Values estimated by a neural network for possibly hypothetical materials (not simulated directly):

When the NbIr/ZnO (101̄0) interface is calculated with ML-r2SCAN with HSE06 band edges (remark: this method failed a lab check), the n-type Schottky barrier is -0.2 eV.

We ran ML-r2SCAN meta-GGA on the amorphous Al₂O₃–crystalline Cu₃Ir interface, with 4.5 interfacial O atoms per nm² (remark: a learned potential made the glass) and found that its work of separation with slabs frozen at the interface geometry is 2.0 J/m^2.